Surrogate-model predictions

compound & functional & remark & work of separation [J/m²] \\
\hline
Fm-3m NdSb(100) on Fm-3m RbBr(100) & ML-estimated r2SCAN+rVV10 & this method failed a lab check: work of separation & 0.21 \\
Re (0001) [P6$_3$/mmc] grown on TiB$_2$ (10$\bar{1}$1) [P6/mmm] & ML-estimated r2SCAN+rVV10 & - & 4.57 \\
Pm-3m NbRh3(100) on Cmcm NiB(111) & ML-estimated r2SCAN+rVV10 & - & 4.69 \\
Ca$_4$Sb$_2$O (001) [I4/mmm] grown on SrGd$_2$O$_4$ (001) [Pnma] & ML-estimated r2SCAN+rVV10 & - & 0.69 \\